Estimates from a network trained on simulations for possibly hypothetical materials (not simulated directly).

At the ML-r²SCAN+rVV10 with HSE06 band edges level, the AgScO2(01-12)/Si(110) interface, coincidence cell 2 shows a valence band lineup (AgScO2 measured from Si) of -1.94 eV. At the ML-r²SCAN+rVV10 with HSE06 band edges level, Fm-3m Mg2Si(110) on I4/mmm Ca4P2O(001) shows a valence band lineup (Mg2Si measured from Ca4P2O) of 1.26 eV. At the ML-r²SCAN+rVV10 with HSE06 band edges level, the cubic GeTe(111)/CdZnTe2(100) [zincblende (110)] interface shows a valence band lineup (GeTe measured from CdZnTe2) of 0.83 eV. At the ML-r²SCAN+rVV10 with HSE06 band edges level, Fm-3m SrF2(110) on Pnma GdScO3(001) (remark: 4f levels left out) shows a valence band lineup (SrF2 measured from GdScO3) of -3.87 eV. According to ML-r²SCAN+rVV10 with HSE06 band edges, Pnma CaZrO3(001) on F-43m TiNiSn(110), fit 2 has a valence band lineup (CaZrO3 measured from TiNiSn) of -3.82 eV. According to ML-r²SCAN+rVV10 with HSE06 band edges, the GeSb2Te4(0001)/TiO2(110) (P42/mnm) interface has a valence band lineup (GeSb2Te4 measured from TiO2) of 2.92 eV. According to ML-r²SCAN+rVV10 with HSE06 band edges, the NdBO3(101)/La2O2Se(0001) interface, coincidence cell 2 (remark: 4f levels left out) has a valence band lineup (NdBO3 measured from La2O2Se) of -2.14 eV. According to ML-r²SCAN+rVV10 with HSE06 band edges, the LaSb5O12(10-14)/Cu2ZnSnS4(100) interface has a valence band lineup (LaSb5O12 measured from Cu2ZnSnS4) of -2.28 eV. According to ML-r²SCAN+rVV10 with HSE06 band edges, the SnS(100)/TiO2(112) (I41/amd) interface has a valence band lineup (SnS measured from TiO2) of 3.27 eV. At the ML-r²SCAN+rVV10 with HSE06 band edges level, Fm-3m PbSe(110) on P4/nmm LaOF(101) shows a valence band lineup (PbSe measured from LaOF) of 2.55 eV. At the ML-r²SCAN+rVV10 with HSE06 band edges level, the BaZnO2(10-10)/SrAs(10-10) interface shows a valence band lineup (BaZnO2 measured from SrAs) of -2.57 eV. At the ML-r²SCAN+rVV10 with HSE06 band edges level, P-43m Cu3VSe4(110) on Pm-3m BaSnO3(100) shows a valence band lineup (Cu3VSe4 measured from BaSnO3) of 1.85 eV.